In place of calculations or measurements, all entries below give a machine-learned model's estimate of what the named method would yield. Some random noise has been added.

The entry for the As_Se substitutional defect in the first coordination shell of the Cr adatom in monolayer MoSe2 records the ML-HSE06 pairing energy (isolated neutral defects minus neutral pair, positive if bound) as 1.57 eV.
Using ML-HSE06, we find that the neutral-state binding energy for S on the P sublattice with Cr occupying one Ga site as its nearest neighbour in zinc-blende GaP is 0.90 eV.
In ML-HSE06, the neutral binding energy (referenced to the two isolated neutral defects, positive if pairing is favoured) associated with the nearest-neighbour pair of the In vacancy and the Ag_i defect in InP is 3.5 eV.
When the nearest-neighbour pair of S at a site normally held by O and an interstitial Au atom in wurtzite BeO is treated with ML-HSE06, the pair stabilization energy (energy saved by combining two neutral defects into a neutral complex) is -0.69 eV.
At the ML-HSE06 level, the neutral-state binding energy for bulk 2H-WS2 containing the Ti_i defect and the V_S defect as nearest neighbours is about 1.9 eV.
For a system consisting of the 1NN complex of the Nb_i defect with the Ru-on-Zn substitution in wurtzite ZnO, the ML-HSE06 binding energy (drop in energy from two distant neutral defects to one neutral pair) is about 3.5 eV.
Method: ML-HSE06; property: binding energy (cost of moving the two defects far apart, all species neutral); structure: wurtzite AlN with Si at a site normally held by N sitting right next to Se on the N sublattice; value: 4.3 eV.
ML-HSE06 puts the defect-pair binding energy for an interstitial Pd atom and Cl at a site normally held by O on neighbouring sites in CeO2 (Fm-3m) (remark: all defects neutral) at 0.3 eV.
ML-HSE06 | the Ta interstitial as a nearest neighbour of a single Pt atom replacing Si in orthorhombic Si2N2O | defect-pair binding energy (all species neutral, positive for attraction) | about 8.86 eV
The predicted pair binding energy (energy of the isolated neutral defects minus that of the neutral pair) for rutile GeO2 containing the Y-on-Ge substitution and the Ge vacancy as nearest neighbours, using ML-HSE06, is 0.5 eV.
We consider a pair of adjacent defects in TiO2 (I41/amd) comprising As at a site normally held by O and Bi on the O sublattice (remark: all defects neutral), for which the ML-HSE06 pair binding energy is about 2.1 eV.
